Estimated by a model fitted to DFT

[ML-estimated hybrid DFT (HSE06)] monoclinic hafnia, defect pair of Hf-site Sr and O-site Si: binding energy of the complex ((Si(O)-Sr(Hf))[0] formed from Si(O)[2+] + Sr(Hf)[2-], energy released on pairing) = 1.88 eV